Surrogate-model predictions

With ML-HSE, we obtain for F on S's site next to Si on Mo's site in 2H-MoS2 in P63/mmc an E_bind (positive if bound) for neutral defects of 1.41 eV.